Surrogate-model predictions

zinc-blende SiGe [F-43m], single Be atom replacing Ge in the first coordination shell of Zn occupying one Si site, an ordered alloy by ML-predicted HSE06 (remark: shallow levels aren't counted) -> ε(0/-1) above the valence band maximum 0.03 eV
polar orthorhombic HfO2, As at a site normally held by O as a nearest neighbour of the O_i defect by ML-HSE06 (remark: shallow levels aren't counted) -> transition level for +1/-1 relative to the VBM 3.02 eV
α-BeO, N on O's site next to interstitial Cr by ML-estimated HSE06 (remark: shallow levels aren't counted) -> transition level for +2/+1 relative to the VBM 2.63 eV
monoclinic ZrO2 [P21/c], W_Zr-Cl_i pair by ML-estimated HSE06 (remark: shallow levels aren't counted) -> +2/+1 charge-state transition energy above the VBM 2.68 eV
crystalline InGaZnO4, with Ga and Zn ordered in rows, W_In-Y_In pair by estimated HSE06 (remark: shallow levels aren't counted) -> +2/+1 level, VBM-referenced 2.62 eV
bulk hexagonal BN, O_N-P_N complex by estimated HSE06 (remark: shallow levels aren't counted) -> ε(+1/-1) referenced to the valence band edge 4.25 eV
HfZrO4 [Pc], first-neighbour pair formed by a single Sr atom replacing Hf and Mn occupying one Hf site, an ordered alloy by ML-estimated HSE06 (remark: shallow levels aren't counted) -> (-4/-5) level measured from the valence band maximum 5.13 eV
orthorhombic Si2N2O, Mg_Si substitutional defect paired with Ga substituting for Si at nearest-neighbour distance by estimated HSE06 (remark: shallow levels aren't counted) -> thermodynamic -1/-2 level above the valence band 2.11 eV